Estimates, from a fitted model

For each compound: ML-estimated indentation hardness [GPa]; ML-estimated thermal conductivity [W/(m K)]; ML-estimated shear modulus [GPa]; ML-estimated incompressibility [GPa]
CsP, 1.34 0.9 7.5 16.4
OSi, 10.3 16 36 39.4
Tl2Co9Sn3H18C12, 3.48 11 24 44.4
NiY2S4, 4.08 1.9 36 73
AgEuS3Tb, 1.95 1.2 30 58
Cr5C3, 21.4 15 170 303
YbBe2Sb2, 4.69 5.1 33 59
Co4SnTe3, 3.74 10 33 68
Eu2Ir3, 3.61 9 48 138
PdCuCoPt, 2.48 66 65 194
La2MgSi2 (P4/mbm, no. 127), 5.1 3.6 44 65
Ti4.92Si2.6296Ge0.1384Al0.312, 12.6 9 90 137
Co0.91Fe0.09TiO3, 7.0 3.6 73 183
VNiS (P213, no. 198), 5.2 3.5 69 136
CaBa3Ti4O12, 7.1 2.8 78 129
SiC1.017B0.0135N0.0015, 28.6 180 180 212
Na0.99Li0.01CNO, 1.11 3.5 10 21.4
LaRh2.95K0.05B (Pm-3m, no. 221), 4.29 19 55 163
EuCuGeSe3, 2.29 1.2 22 42.1
Co3FeN4, 7.2 27 59 209
SnSr0.4Ca4.6, 1.23 0.8 13 24.6
SrLiCoPd, 2.34 22 18 43.9
HfNMn, 13.1 15 130 199
TlTe8Ti5, 2.47 0.78 25 45.4